Neural-network predictions for possibly hypothetical materials:

[ML-r²SCAN with HSE06 band edges] Ni2In3/GaN(000-1) contact (remark: this method failed a lab check): electron barrier height = 1.66 eV
[ML-r²SCAN with HSE06 band edges] TaRu/Ga2AsSb(001) contact (remark: this method failed a lab check): electron barrier height = 0.13 eV
[ML-r²SCAN with HSE06 band edges] YPt3/AlP(001) contact (remark: this method failed a lab check): electron barrier height = 0.67 eV
[ML-r²SCAN with HSE06 band edges] Y5Si3/O-terminated diamond(001) contact (remark: this method failed a lab check): electron barrier height = 3.66 eV